According to ML-r²SCAN, NaO8P3 [P-4] has a high-frequency dielectric constant of 2.4.
According to ML-r2SCAN+rVV10, amorphous Ge13S25Se62 (remark: a learned potential made the glass) has an E of 11 GPa.